# Properties predicted by machine learning for possibly hypothetical materials (not simulated directly)

formula; symmetry; functional; bulk resistivity at room temperature [micro-ohm cm]
trigonal LaPr4GaH4; P-3m1, no. 164; ML-DFT (r2SCAN); 101
Y20AlNi7Pt12; I4mm; ML-DFT (r2SCAN); 44
tetragonal Ta4Ag3Ir; P4/nmm, no. 129; ML-DFT (r2SCAN); 20
orthorhombic Nb3CuWSe8; Cmc21, no. 36; ML-DFT (r2SCAN); 130